Cs2Y2FeNi4O9 [#8] by ML-r2SCAN meta-GGA => estimated band gap 0.37 eV
Rb7BeSi7P2S7 [#115] by ML-r2SCAN meta-GGA => directionally averaged lattice thermal conductivity κl at room temperature for a monoisotopic composition (Peierls–Boltzmann equation, r2SCAN) 0.68 W m-1 K-1
Y2(SO4)3 [#15] by ML-HSE06, on the structure from r2SCANh => optical dielectric constant ε∞ calculated with HSE06 2.57
Co2FeGa (110) [Fm-3m] deposited on Rh2S3 (100) [Pbcn] by ML-r2SCAN+rVV10 with HSE06 band edges (remark: this method failed a lab check) => φBn 0.43 eV